Estimated by a model fitted to DFT

Task: estimate the estimated r2SCAN+rVV10 result for cubic LaH2(110)/cubic Ca3SnO(110) (remark: this method failed a lab check: work of separation).
Answer: interface separation energy 1.26 J/m²

Q: What does estimated r2SCAN+rVV10 give for hexagonal Zr5Si3(10-10)/tetragonal BaTe2(112) (remark: this method failed a lab check: work of separation)?
A: The interface separation energy is 2.14 J/m².

Q: What does estimated r2SCAN+rVV10 give for Li(110) on top of La2SiO5(−101) (X1 oxyorthosilicate structure) (remark: this method failed a lab check: a work of adhesion's change between two substrates)?
A: The work of interfacial separation per unit area is 0.94 J/m².

Q: What does estimated r2SCAN+rVV10 give for tetragonal RbN3(112)/cubic CrN(100)?
A: The interface separation energy is 0.76 J/m².

Q: What does estimated r2SCAN+rVV10 give for Pna21 BeSiN2(100) on P42/mnm ZnF2(101)?
A: The interface separation energy is 2.75 J/m².

Q: What does estimated r2SCAN+rVV10 give for orthorhombic Y4C5(010)/rhombohedral Y2C(0001)?
A: The interface separation energy is 2.83 J/m².

Task: estimate the estimated r2SCAN+rVV10 result for tetragonal TiH2(112)/cubic Ir(110).
Answer: interface separation energy 4.02 J/m²

Task: estimate the estimated r2SCAN+rVV10 result for La(111) on top of NbC(110) (rock salt structure) (remark: this method has passed no lab check, and failed one on pairs that react).
Answer: work of interfacial separation per unit area 3.84 J/m²

Q: What does estimated r2SCAN+rVV10 give for hexagonal HfB2(0001)/orthorhombic CaCl2(010) (remark: this method failed a lab check: work of separation)?
A: The interface separation energy is 1.1 J/m².

Task: estimate the estimated r2SCAN+rVV10 result for tetragonal Y2BiO2(103)/tetragonal CaO2(001) (remark: this method failed a lab check: work of separation).
Answer: interface separation energy 1.58 J/m²

Task: estimate the estimated r2SCAN+rVV10 result for Pnma TiSi(210) on R-3m PtCoO2(0001).
Answer: interface separation energy 5.68 J/m²

Q: What does estimated r2SCAN+rVV10 give for Y(0001) on KBr(110) (rock salt structure) (remark: this method failed a lab check: a work of adhesion's change between two substrates)?
A: The work of interfacial separation per unit area is 0.59 J/m².

Task: estimate the estimated r2SCAN+rVV10 result for cubic Cs2TeBr6(111)/rhombohedral KDyS2(0001).
Answer: interface separation energy 0.36 J/m²

Task: estimate the estimated r2SCAN+rVV10 result for Na(110) on top of Al2O3(100) (β-gallia structure) (remark: this method failed a lab check: a work of adhesion's change between two substrates).
Answer: work of interfacial separation per unit area 0.42 J/m²

Q: What does estimated r2SCAN+rVV10 give for rhombohedral NiS(11-20)/cubic AuZn(111)?
A: The interface separation energy is 1.44 J/m².

Q: What does estimated r2SCAN+rVV10 give for CuPd(110) on top of YAlO3(001) (orthorhombic perovskite structure) (remark: this method failed a lab check: a work of adhesion's change between two substrates)?
A: The work of interfacial separation per unit area is 1.47 J/m².

Q: What does estimated r2SCAN+rVV10 give for CoAl(110) on top of AlF3(10−10) (rhombohedral trifluoride structure) (remark: this method failed a lab check: a work of adhesion's change between two substrates)?
A: The work of interfacial separation per unit area is 0.26 J/m².

Q: What does estimated r2SCAN+rVV10 give for monoclinic Ni3Sn4(001)/tetragonal RbN3(001) (remark: this method failed a lab check: work of separation)?
A: The interface separation energy is 0.51 J/m².

Task: estimate the estimated r2SCAN+rVV10 result for hexagonal Sr(10-11)/orthorhombic Ni3B(010).
Answer: interface separation energy 2.69 J/m²

Task: estimate the estimated r2SCAN+rVV10 result for cubic Laves phase ScNi2(110)/orthorhombic Ta5B6(010).
Answer: interface separation energy 5.47 J/m²

Task: estimate the estimated r2SCAN+rVV10 result for cubic FeNi3(111)/foordite SnNb2O6(100) (remark: this method failed a lab check: work of separation).
Answer: interface separation energy 1.06 J/m²

Q: What does estimated r2SCAN+rVV10 give for tetragonal MoO2(001)/tetragonal LiOH(001) (remark: this method failed a lab check: work of separation)?
A: The interface separation energy is 1.61 J/m².

Task: estimate the estimated r2SCAN+rVV10 result for Pm-3m BaMoO3(110) on Pnma CsPbBr3(010) (remark: this method failed a lab check: work of separation).
Answer: interface separation energy 0.77 J/m²

Task: estimate the estimated r2SCAN+rVV10 result for CaCu5-type ThIr5(10-10)/rhombohedral InF3(01-12) (remark: this method failed a lab check: work of separation).
Answer: interface separation energy 2.51 J/m²